YHf3Al8 [R3m] by ML-r2SCAN -> R at λ = 550 nm 60.9 %
In₂AgMg₄ [R3̄m] by ML-r2SCAN -> interband contribution to ε2 at 1.5 eV 33.0
Te₄FeRu₃ [P4/mmm] by ML-r2SCAN -> interband contribution to ε2 at 1 eV 22.6
PdSeS3 [P-3] by ML-vdW-DF3-opt2 -> mean atomic volume 21.8 Å³ per atom